Estimates for ideal, clean interfaces

compound	theory	work of separation [J/m²]
TiB(001)/Pd2Ge(10-10)	ML-r2SCAN+rVV10	3.7
LaMg(110)/HfRu(110)	ML-r2SCAN+rVV10	2.7
Ag2SeO4(001)/Al2Ge2O7(11-1)	ML-r2SCAN+rVV10	1.1
ZrW2(110)/SrRuO3(100)	ML-r2SCAN+rVV10	4.1